{"formula": "TaTi5N4", "sg": "C2/m", "xc": "ML-r²SCAN", "shear modulus μ [GPa]": 125}
{"formula": "Al6V3Fe4Pt", "sg": "R-3m", "xc": "ML-r²SCAN", "shear modulus μ [GPa]": 88}
{"formula": "Sr2Au4AlGe3", "sg": "P-4m2", "xc": "ML-PBEsol", "shear modulus μ [GPa]": 32.2}
{"formula": "monoclinic Be₂(NO₃)₃F", "sg": "C2, monoclinic", "xc": "ML-r²SCAN+rVV10", "shear modulus μ [GPa]": 9.0}
{"formula": "monoclinic Lu₂Ta₂TiSi₂Sb₂", "sg": "Cm, monoclinic", "xc": "ML-r²SCAN", "shear modulus μ [GPa]": 74}
{"formula": "monoclinic Ag₂ZnSnSeS₃", "sg": "Cm, monoclinic", "xc": "ML-r²SCAN+rVV10", "shear modulus μ [GPa]": 16.2}
{"formula": "orthorhombic CeSc₂O₃", "sg": "Immm, orthorhombic", "xc": "ML-r²SCAN", "shear modulus μ [GPa]": 83}
{"formula": "CaRhZn4", "sg": "F-43m", "xc": "ML-r²SCAN", "shear modulus μ [GPa]": 52}
{"formula": "KRbOs4S12", "sg": "P-62m", "xc": "ML-PBEsol", "shear modulus μ [GPa]": 23.4}
{"formula": "tetragonal HgBe₇Te₈", "sg": "I4mm, tetragonal", "xc": "ML-r²SCAN", "shear modulus μ [GPa]": 34.3}
{"formula": "rhombohedral V₆CrFeB₃Pd", "sg": "R3m, rhombohedral", "xc": "ML-r²SCAN", "shear modulus μ [GPa]": 120}
{"formula": "Sc8Mn3Zn2PdAu2", "sg": "R-3m", "xc": "ML-r²SCAN", "shear modulus μ [GPa]": 40.9}
{"formula": "Sc5Sb3", "sg": "P-42m", "xc": "ML-r²SCAN", "shear modulus μ [GPa]": 44.1}
{"formula": "tetragonal HfCo₂PB", "sg": "I4mm, tetragonal", "xc": "ML-r²SCAN", "shear modulus μ [GPa]": 143}
{"formula": "monoclinic Li₃Ti₄Pd₂Pt₂Ge₃Sn", "sg": "Cm, monoclinic", "xc": "ML-r²SCAN+rVV10", "shear modulus μ [GPa]": 66}
{"formula": "Co2NiSi6", "sg": "P-3m1", "xc": "ML-r²SCAN", "shear modulus μ [GPa]": 78}
{"formula": "NbCoAs2", "sg": "Pnma", "xc": "ML-PBEsol", "shear modulus μ [GPa]": 89}
{"formula": "monoclinic Y₂Mg₃Ru₂", "sg": "C2/m, monoclinic", "xc": "ML-r²SCAN", "shear modulus μ [GPa]": 31.2}
{"formula": "monoclinic AgCrO₄·H₂O", "sg": "C2/c, monoclinic", "xc": "ML-r²SCAN+U", "shear modulus μ [GPa]": 13.5}
{"formula": "Ti3ZrRh2", "sg": "P4/mmm", "xc": "ML-r²SCAN", "shear modulus μ [GPa]": 59}
{"formula": "hexagonal Zr₄V₅Mo₃", "sg": "P6̄m2, hexagonal", "xc": "ML-PBEsol", "shear modulus μ [GPa]": 31.8}
{"formula": "cubic Fe₂CdAl", "sg": "F4̄3m, cubic", "xc": "ML-r²SCAN", "shear modulus μ [GPa]": 36.7}
{"formula": "orthorhombic KBi₇Pb₇S₁₉", "sg": "P2₁2₁2₁, orthorhombic", "xc": "ML-r²SCAN+rVV10", "shear modulus μ [GPa]": 18.2}
{"formula": "rhombohedral La₅Y₁₅Cd₁₂O₄₂", "sg": "R3̄m, rhombohedral", "xc": "ML-r²SCAN+U", "shear modulus μ [GPa]": 47.4}